Surrogate-model predictions

When a La (111)/B-terminated VB2 (0001) stack is calculated with ML-predicted r²SCAN+rVV10 (remark: this method has passed no lab check, and failed one on pairs that react), the W_sep is 4.12 J/m^2. When InNbO4 (010) on a BeO (0001)A substrate is calculated with ML-predicted r²SCAN+rVV10, the W_sep is 1.34 J/m^2.